# Learned estimates of DFT results for real and hypothetical materials (not simulated directly)

When trigonal AgAs2LaZn in P3m1 is calculated with ML-r²SCAN, the vibrational part of the static dielectric constant is 13.1.